Calculated results with some random noise added

{"compound": "baddeleyite-type HfO2", "system": "Sr on Hf's site next to interstitial H", "method": "approximate HSE06", "remark": "the host may rearrange around Sr_Hf–H_i(+1)", "+1/-1 level relative to the VBM [eV]": 0.28}
{"compound": "bulk hexagonal BN", "system": "interstitial W in the +2 charge state, unpaired electrons: 2", "method": "approximate HSE06", "migration barrier (within the (0 0 1) plane) [eV]": 1.61}
{"compound": "β-Ga2O3", "system": "Be substituting for Ga next to a Ga vacancy", "method": "approximate HSE06", "remark": "Be_Ga–v_Ga can rearrange into a lower defect; the host may rearrange around v_Ga(-2); v_Ga can rearrange into a lower defect", "binding energy evaluated at mid-gap [eV]": -0.37}
{"compound": "wurtzite GaN", "system": "F-on-N substitution immediately neighbouring a single S atom replacing N", "method": "approximate HSE06", "fixed-charge binding energy for F_N(+2) + S_N(+1) → F_N–S_N(+3) [eV]": -1.09}
{"compound": "monoclinic ZrO2", "system": "N on O's site next to Sc on Zr's site", "method": "approximate HSE06", "remark": "the host may rearrange around N_O–Sc_Zr(+3)", "transition level above valence band (+3/+2) [eV]": 1.71}
{"compound": "Ni", "space_group": "Fm-3m", "system": "Al_Ni + V_Ni complex, fcc", "method": "approximate r2SCAN", "migration enthalpy (in all three dimensions) [eV]": 1.52}
{"compound": "Hf0.5Zr0.5O2 in hafnia's polar orthorhombic form, with Hf and Zr in alternate (001) planes", "system": "W on Hf's site next to a vacancy of Hf", "method": "approximate HSE06", "remark": "W_Hf–v_Hf(-4) may not be converged; W_Hf–v_Hf can rearrange into a lower defect; a level of W_Hf–v_Hf may be missing", "location of ε(-3/-4) above the valence band edge [eV]": 4.41}
{"compound": "beta-SiC", "system": "O on C's site next to O on C's site", "method": "approximate HSE06", "neutral-state association energy [eV]": 0.38}